A fitted model's guesses for known or invented materials (not calculations).

## Sr$_{3}$N$_{2}$ [Ia-3], V$_\text{N}$ migration, ion charge: -3, path: the easiest
ML-HSE06 on a learned potential's paths results
E$_{m}$: 1.57 eV

## Rb$_{2}$KAlO$_{3}$ [C2/m], V$_\text{O}$ migration, ion charge: -2, path: the easiest
ML-r²SCAN on a learned potential's paths results
E$_{m}$: 0.62 eV